ML estimates (not first-principles results).

ML-r2SCAN+rVV10 run on rhombohedral Ni₂PBi₂ (R3̄) finished: absorptive part of the interband relative permittivity at 5 eV = 7.7
ML-r2SCAN+rVV10 run on tetragonal Rb₂Mg₂SbAs (P4mm) finished: electron effective mass in the ab plane = 0.20 mₑ
ML-DFT-r2SCAN run on Cu₇₅Sb₂Ta₂₃ amorphous alloy (remark: a learned potential made the glass) finished: mean coordination number ⟨r⟩ = 12
ML-DFT-r2SCAN run on monoclinic Rb₃AlS₃ (101̄) (C2/c) finished: occupied surface-state energy relative to the VBM = 0.19 eV
ML-DFT-r2SCAN run on trigonal Li₂Nd₂Al₃ (P3m1) finished: absorptive part of the interband relative permittivity at 1 eV = 30
ML-DFT-r2SCAN run on cubic La₃S₄ (Fd3̄m) finished: absorptive part of the interband relative permittivity at 1.25 eV = 1.2
ML-r2SCAN+rVV10 with HSE06 band edges run on Pnnm RuSb2(110) on Fd-3m MgAl2O4(110) finished: conduction band offset ΔEc (positive if lower in the substrate) = -3.4 eV
ML-r2SCAN+rVV10 run on amorphous Zn29In26Te25As20 oxide (remark: a learned potential made the glass) finished: average cation coordination number = 4.6
ML-r2SCAN + SOC run on Tl2K5O2Cl3 (I4/mmm) finished: linear spin-splitting coefficient for holes = 0.000 eV Å
ML-DFT-r2SCAN run on triclinic Ba₄ZnGe₈Pd₂Pt₉ (P1̄) finished: elastic constant C11 = 150 GPa
ML-r2SCAN+rVV10 run on trigonal NbIn₄NiTe₁₁ (P3m1) finished: product of resistivity and electron mean free path along the most favourable axis = 61 ×10⁻¹⁶ Ω m²
ML-r2SCAN + SOC run on triclinic P₄Se₃Cl₂ (P1̄) finished: conduction-band spin-splitting constant α = 0.000 eV Å
ML-r2SCAN shifted to the HSE06 gap run on monoclinic Zn(HSO₄)₂ (P2₁/c) finished: photon energy at which the direct absorption coefficient reaches 10 μm⁻¹ = 8.8 eV
ML-r2SCAN with HSE06 band edges run on BeSnAs2 (I-42d), interstitial Be, in the growth that favours it most (remark: further charges may be stable) finished: formation energy at the VBM for charge state +2 = 1.3 eV
ML-DFT-r2SCAN run on tetragonal Zr₅Ga₄ (P4₁2₁2) finished: lattice vibrational free energy at 200 K = 7 meV/atom
ML-r2SCAN+rVV10 run on Fm-3m KBr(110) on Pbcn W2C(010) finished: minimum interfacial distance = 2.6 angstrom
ML-r2SCAN+U run on cubic Sr₂ZrIrO₆ (Fm3̄m) finished: largest sphere-integrated spin magnetic moment = 0.5 μ_B
ML-r2SCAN+rVV10 run on trigonal La₉Bi₂Se₇ (P3̄m1) finished: characteristic Debye temperature Θ = 239 K
ML-DFT-r2SCAN run on tetragonal Ba₂Cu₄Ga₃Sb (P4̄m2) finished: Fermi velocity vF (rms) = 4.9 ×10⁵ m/s
ML-DFT-r2SCAN run on tetragonal Pd₂USe₄ (I4₁/a) finished: longitudinal sound velocity = 3.6 km/s
ML-DFT-r2SCAN run on tetragonal LiCu₃Ga₄S₈ (P4̄) finished: valence-band hole effective mass within the ab plane = 1.4 mₑ
ML-r2SCAN+rVV10 run on triclinic Ge₁₀Cs₁₄ReF₃N₅O₂P (P1̄) finished: E_coh with spin-orbit coupling = 3.5 eV per atom
ML-r2SCAN+rVV10 shifted to the HSE06 gap run on triclinic Cr₆H₆Sr₄O₂ (P1̄) finished: long-wavelength index of refraction = 3.0
ML-r2SCAN+rVV10 run on Ba4BiTe2Cl (I4/mmm) finished: estimated minimum vertical band gap in the presence of SOC = 0.5 eV
ML-DFT-r2SCAN run on tetragonal Sn₂MoZn (P4/mmm) finished: characteristic Debye temperature Θ = 307 K
ML-r2SCAN+U run on triclinic CaV₃O₈ (P1̄) finished: spontaneous magnetization = 0.08 T
ML-r2SCAN+rVV10 with HSE06 band edges run on MgAl₂C₂(101̄1)/Ca₄P₂O(001) finished: conduction band offset ΔEc (positive if lower in the substrate) = 1.0 eV
ML-r2SCAN + SOC run on monoclinic Ba₂Ag₂ThSe₅ (C2/m) finished: linear spin-splitting coefficient for holes = 0.000 eV Å
ML-r2SCAN+rVV10 run on Li(110) deposited on Ti-terminated 312 MAX-type Ti₃AlC₂(0001) (remark: this method failed a lab check) finished: equilibrium wetting angle θeq = 0 deg
ML-r2SCAN+U run on orthorhombic LaCrO₄ (Cmcm) finished: estimated derivative of the smallest direct gap with respect to ln V = 0.0 eV
ML-r2SCAN+U run on tetragonal NiPtO₄ (I4₁md) finished: estimated Eg (with SOC) = 0.0 eV
ML-r2SCAN+rVV10 run on tetragonal FePb₂Sb (P4/nmm) finished: cohesive energy per atom = 3.3 eV per atom